Surrogate-model predictions

{"formula": "monoclinic HfO2", "sg": "P21/c", "case": "I in place of one O atom beside C at an O site", "xc": "ML-estimated HSE06", "binding energy (positive if they attract) (between neutral defects) [eV]": 3.55}